A fitted model's guesses:

orthorhombic Ag3Sn(001) on a tetragonal bismuth oxytelluride (101) substrate
functional: ML-r²SCAN+rVV10
shortest distance across the interface: 2.3 Å

hexagonal titanium(10-10) on a tetragonal bismuth oxyselenide (101) substrate
functional: ML-r²SCAN+rVV10
shortest distance across the interface: 1.9 Å